Estimated by a model fitted to DFT

- Zn(0001)/TaSi2(0001) interface: ML-r2SCAN+rVV10 (remark: this method has passed no lab check, and failed one on pairs that react) ideal work of separation 2.19 J/m²
- CuRhO2(10-11) on TiCoSb(100): ML-r2SCAN+rVV10 ideal work of separation 2.7 J/m²
- ZrS2(0001) on BaS(100): ML-r2SCAN+rVV10 ideal work of separation 0.38 J/m²
- WC(10-10) on WN(10-10): ML-r2SCAN+rVV10 ideal work of separation 3.54 J/m²
- Fm-3m Co2FeAl(110) on R-3m NaInSe2(10-14): ML-r2SCAN+rVV10 (remark: this method failed a lab check: work of separation) ideal work of separation 1.26 J/m²
- P4/mmm MnIr(101) on I4/mmm Y2BiO2(001): ML-r2SCAN+rVV10 ideal work of separation 2.56 J/m²
- Y2C(0001) on Cd(10-10): ML-r2SCAN+rVV10 ideal work of separation 2.07 J/m²
- La(001)/Ni2Si(210) interface: ML-r2SCAN+rVV10 (remark: this method has passed no lab check, and failed one on pairs that react) ideal work of separation 2.9 J/m²
- In(101) on YCo5(0001): ML-r2SCAN+rVV10 ideal work of separation 2.73 J/m²
- SrNbO3(010) on CoAsS(100): ML-r2SCAN+rVV10 (remark: this method failed a lab check: work of separation) ideal work of separation 2.05 J/m²
- Fe3Si(110) on HfW2(100): ML-r2SCAN+rVV10 ideal work of separation 4.34 J/m²
- NbSb2(10-1) on LuN(100): ML-r2SCAN+rVV10 (remark: this method failed a lab check: work of separation) ideal work of separation 0.78 J/m²
- Rh(111) on CdSiAs2(110): ML-r2SCAN+rVV10 (remark: this method failed a lab check: work of separation) ideal work of separation 2.83 J/m²
- Ce(111)/polar orthorhombic hafnia-type ZrO2(110) interface: ML-r2SCAN+rVV10 (remark: this method failed a lab check: a work of adhesion's change between two substrates) ideal work of separation 2.05 J/m²
- tetragonal MoO2(101) on AlP(110): ML-r2SCAN+rVV10 (remark: this method failed a lab check: work of separation) ideal work of separation 1.35 J/m²
- Pb(111) on Co-ended CoSi(111) (FeSi structure): ML-r2SCAN+rVV10 (remark: this method has passed no lab check, and failed one on pairs that react) ideal work of separation 1.6 J/m²